Machine-learning estimates, not calculations

{"formula": "Nb(110) on MoC(10−11) (tungsten carbide structure)", "xc": "ML-predicted r²SCAN+rVV10", "remark": "this method has passed no lab check, and failed one on pairs that react", "work of separation [J/m^2]": 4.73}
{"formula": "antifluorite Rh2P(111) on monoclinic AlNbO4(110)", "xc": "ML-predicted r²SCAN+rVV10", "remark": "this method failed a lab check: work of separation", "work of separation [J/m^2]": 0.9}
{"formula": "cubic KBr(100) on K2NiF4-type Ba2ZrS4(001)", "xc": "ML-predicted r²SCAN+rVV10", "work of separation [J/m^2]": 0.29}
{"formula": "face-centered cubic Au(110) on body-centered cubic Li(100)", "xc": "ML-predicted r²SCAN+rVV10", "work of separation [J/m^2]": 2.9}
{"formula": "Fm-3m Pb(100) on P-3m1 CaMg2N2(10-11)", "xc": "ML-predicted r²SCAN+rVV10", "remark": "this method failed a lab check: work of separation", "work of separation [J/m^2]": 0.7}
{"formula": "tetragonal Ni2B(110) on tetragonal TlInTe2(110)", "xc": "ML-predicted r²SCAN+rVV10", "remark": "this method failed a lab check: work of separation", "work of separation [J/m^2]": 2.24}
{"formula": "L12-ordered CuAu3(111) on cubic LiBr(110)", "xc": "ML-predicted r²SCAN+rVV10", "remark": "this method failed a lab check: work of separation", "work of separation [J/m^2]": 0.43}
{"formula": "body-centered cubic K(111) on Cu3Au-type VIr3(100)", "xc": "ML-predicted r²SCAN+rVV10", "work of separation [J/m^2]": 1.46}
{"formula": "tetragonal CaMoO4(001) on rhombohedral InF3(10-14)", "xc": "ML-predicted r²SCAN+rVV10", "work of separation [J/m^2]": 1.18}
{"formula": "Fm-3m Ag(111) on Pnma ZrPtGe(101)", "xc": "ML-predicted r²SCAN+rVV10", "work of separation [J/m^2]": 2.19}
{"formula": "P42/mnm MnF2(100) on I4/mmm Ca4Sb2O(001)", "xc": "ML-predicted r²SCAN+rVV10", "work of separation [J/m^2]": 0.89}
{"formula": "matlockite-type BaHBr(001) on sillenite-type Bi12SiO20(100)", "xc": "ML-predicted r²SCAN+rVV10", "work of separation [J/m^2]": 0.43}
{"formula": "Fm-3m Au(100) on Fm-3m KH(110)", "xc": "ML-predicted r²SCAN+rVV10", "remark": "this method failed a lab check: work of separation", "work of separation [J/m^2]": 1.15}
{"formula": "RuAl(110) on a MoO2(−101) substrate", "xc": "ML-predicted r²SCAN+rVV10", "remark": "this method has passed no lab check, and failed one on pairs that react", "work of separation [J/m^2]": 1.92}
{"formula": "I-4 Zr3Te(110) on R-3m NaLuS2(10-14)", "xc": "ML-predicted r²SCAN+rVV10", "remark": "this method failed a lab check: work of separation", "work of separation [J/m^2]": 1.42}
{"formula": "cubic NiAl(110) on rhombohedral RbLuS2(10-14)", "xc": "ML-predicted r²SCAN+rVV10", "remark": "this method failed a lab check: work of separation", "work of separation [J/m^2]": 0.73}
{"formula": "bct In(110) on rhombohedral B(01-12)", "xc": "ML-predicted r²SCAN+rVV10", "remark": "this method failed a lab check: work of separation", "work of separation [J/m^2]": 2.22}
{"formula": "tetragonal Mo2N(100) on antifluorite Na2Te(111)", "xc": "ML-predicted r²SCAN+rVV10", "remark": "this method failed a lab check: work of separation", "work of separation [J/m^2]": 0.6}
{"formula": "tetragonal FePt(001) on tetragonal AgGaSe2(110)", "xc": "ML-predicted r²SCAN+rVV10", "remark": "this method failed a lab check: work of separation", "work of separation [J/m^2]": 2.27}
{"formula": "Pmmn TaNi3(001) on R-3m Ca2AsI(0001)", "xc": "ML-predicted r²SCAN+rVV10", "remark": "this method failed a lab check: work of separation", "work of separation [J/m^2]": 0.6}
{"formula": "fluorite-type PtIn2(110) on orthorhombic TiSi(210)", "xc": "ML-predicted r²SCAN+rVV10", "work of separation [J/m^2]": 1.99}
{"formula": "P-6m2 TaN(11-20) on Pnnm NiSb2(010)", "xc": "ML-predicted r²SCAN+rVV10", "work of separation [J/m^2]": 2.55}
{"formula": "tetragonal NbTe4(100) on β-Co(111)", "xc": "ML-predicted r²SCAN+rVV10", "work of separation [J/m^2]": 1.51}
{"formula": "hexagonal TaS2(0001) on tetragonal Ta4N5(100)", "xc": "ML-predicted r²SCAN+rVV10", "work of separation [J/m^2]": 1.56}